Machine-learning estimates, not calculations

1. diamond-cubic germanium (space group Fd-3m), substitutional B dopant paired with interstitial vanadium: estimated HSE06 (remark: shallow levels aren't counted) transition level above valence band (+1/0) 0.5 eV
2. zircon, ZrSiO4, F_O-Fe_i pair: ML-estimated HSE06 (remark: shallow levels aren't counted) +1/-1 ionization level above the VBM 5.22 eV
3. hexagonal GaN, Si substituting for N beside Ge in place of one Ga atom: ML-estimated HSE06 (remark: shallow levels aren't counted) E(+2/+1) − E_VBM 0.57 eV
4. cubic diamond (C), Ag on C's site next to interstitial Fe: ML-HSE06 (remark: shallow levels aren't counted) 0/-1 thermodynamic level (from VBM) 2.44 eV
5. monoclinic HfO2, nearest-neighbor pair of calcium replacing a hafnium atom and carbon substituting for hafnium: ML-predicted HSE06 (remark: shallow levels aren't counted) transition level above valence band (+2/+1) 0.48 eV
6. 4H-SiC (space group P63mc), one Pt atom in place of a host C atom and Te on the C sublattice side by side: ML-estimated HSE06 (remark: shallow levels aren't counted) +2/+1 level, VBM-referenced 1.59 eV
7. fluorite CeO2, C on O's site next to interstitial Fe: estimated HSE06 (remark: shallow levels aren't counted) position of the +2/+1 level above the VBM 2.31 eV
8. zinc-blende InP (space group F-43m), Si in place of one P atom beside substitutional Ga on the P sublattice: ML-HSE06 (remark: shallow levels aren't counted) E(+1/0) − E_VBM 0.32 eV
9. alpha-quartz SiO2, Ag on Si's site next to Mg on Si's site: ML-estimated HSE06 (remark: shallow levels aren't counted) energy of the -1/-2 transition above the valence band top 3.63 eV
10. silicon, Pt_Si-Mn_i complex: ML-estimated HSE06 (remark: shallow levels aren't counted) 0/-1 charge-state transition energy above the VBM 0.95 eV
11. bixbyite In2O3, Cu_i defect and a single Sr atom replacing In on neighbouring sites: ML-estimated HSE06 (remark: shallow levels aren't counted) transition level above valence band (+2/+1) 0.59 eV
12. α-Al2O3, C interstitial directly beside the Al vacancy: ML-HSE06 (remark: shallow levels aren't counted) transition level above valence band (+1/-1) 2.8 eV
13. m-zirconia, vacant Zr site paired with vanadium in an interstitial position: estimated hybrid DFT (HSE06) (remark: shallow levels aren't counted) transition level ε(+2/+1) measured from the VBM 0.94 eV
14. h-BN (space group P63/mmc), B on N's site next to Mn on B's site: ML-estimated HSE06 (remark: shallow levels aren't counted) position of the +2/+1 level above the VBM 0.76 eV
15. cuprite Cu2O, C replacing an O atom next to Cl in place of one O atom: ML-predicted HSE06 (remark: shallow levels aren't counted) location of ε(-1/-2) above the valence band edge 1.85 eV
16. HfZrO4 (space group Pc), Sr substituting for Hf with C substituting for O as its nearest neighbour, an ordered alloy: estimated HSE06 (remark: shallow levels aren't counted) thermodynamic charge transition level (0/-1) from the valence band 3.44 eV
17. fluorite CaF2, Ga on Ca's site next to Hf on Ca's site: ML-estimated HSE06 (remark: shallow levels aren't counted) transition level above valence band (-1/-2) 9.12 eV
18. wurtzite AlN, nearest-neighbour configuration of As on the N sublattice and Ca substituting for Al: ML-HSE06 (remark: shallow levels aren't counted) transition level above valence band (+5/+4) 0.04 eV
19. β-Ga2O3, nearest-neighbor pair of a Mo atom occupying a Ga site and C replacing an O atom: ML-estimated HSE06 (remark: shallow levels aren't counted) transition level for +1/0 relative to the VBM 2.9 eV
20. 2H-MoS2, Br on the S sublattice immediately neighbouring substitutional Ge on the Mo site: surrogate HSE06 (remark: shallow levels aren't counted) ε(0/-1) referenced to the valence band edge 0.28 eV
21. hexagonal La2O3, rhenium replacing a lanthanum atom beside carbon replacing a lanthanum atom: estimated HSE06 (remark: shallow levels aren't counted) +1/-1 level, VBM-referenced 3.77 eV
22. 2H-WS2 (space group P63/mmc), 1NN complex of Cd on the W sublattice with Ag occupying one W site: surrogate HSE06 (remark: shallow levels aren't counted) 0/-1 level relative to the VBM 0.3 eV
23. rutile TiO2 (space group P42/mnm), one S atom in place of a host O atom in the first coordination shell of Zn occupying one Ti site: ML-HSE06 (remark: shallow levels aren't counted) (+7/+6) level measured from the valence band maximum 0.01 eV
24. tetragonal SrTiO3 (space group I4/mcm), Fe on Ti's site next to Fe on Ti's site: surrogate HSE06 (remark: shallow levels aren't counted) transition level above valence band (0/-2) 0.95 eV
25. rhombohedral LaAlO3 (space group R-3c), nearest-neighbor pair of a Ge atom occupying a La site and As in place of one Al atom: ML-estimated HSE06 (remark: shallow levels aren't counted) transition level above valence band (+1/-1) 3.54 eV
26. InGaZnO4 (space group P2/m), substitutional As on the O sublattice next to a Li_Zn substitution, an ordered alloy: ML-estimated HSE06 (remark: shallow levels aren't counted) thermodynamic +2/+1 level above the valence band 1.83 eV
27. HfSiO4 (space group I41/amd), one Re atom in place of a host Hf atom immediately neighbouring Si at a site normally held by O: surrogate HSE06 (remark: shallow levels aren't counted) -4/-5 level, VBM-referenced 6.95 eV
28. bixbyite Y2O3, interstitial Mn next to interstitial O: ML-HSE06 (remark: shallow levels aren't counted) ε(+3/+2) − E_V 0.69 eV
29. cubic BAs (space group F-43m), Ca in place of one B atom paired with Te at an As site: ML-HSE06 (remark: shallow levels aren't counted) energy of the +1/0 transition above the valence band top 0.19 eV
30. rock-salt MgO, nearest-neighbour pair of N at an interstitial site and Sn occupying one Mg site: ML-estimated HSE06 (remark: shallow levels aren't counted) transition level above valence band (+1/0) 4.93 eV
31. wurtzite ZnO, 1NN complex of substitutional Ag on the Zn site with one Nb atom in place of a host Zn atom: ML-predicted HSE06 (remark: shallow levels aren't counted) energy of the +2/+1 transition above the valence band top 1.93 eV